Estimates, from a fitted model

Columns: ML-estimated work function [electron volts]; ML-estimated formation enthalpy [eV/atom]; ML-estimated thermal conductivity [W m⁻¹ K⁻¹]
P63mc Zn0.67Sn1.33N2, 4.6 -0.07 18.1
scandium cobalt sulfide (Sc₂CoS₄), 4.6 -1.7 3.16
tantalum aluminum sulfide (TaAlS₂), 4.7 -1.1 10.3
Si2.76C0.24N4, 5.6 -1.1 25.0
H₆CI₃NO, 4.8 -0.41 0.91
potassium iron phosphide (KFeP), 2.4 -0.52 6.8
copper silicide (Cu₁₃Si₄), 4.7 -0.09 69
CdCl, 4.8 -1.0 1.27
LuGaO3, 4.2 -3.1 9.9
La0.88Ca0.12B6, 2.7 -0.52 75
intermetallic Ir₀.₉₉Re₀.₀₁, 5.6 0.01 136
intermetallic CeAl₆, 3.7 -0.31 28.6
ZrC₀.₂₂₇₅Al₀.₆₈₂₅, 3.8 -0.65 15.0
MnNbO3, 4.2 -2.6 3.77
Bi₀.₄₈Sb₀.₅₂Te₂Tl, 4.8 -0.24 0.80
zirconium boride (ZrB₄), 4.5 -0.66 69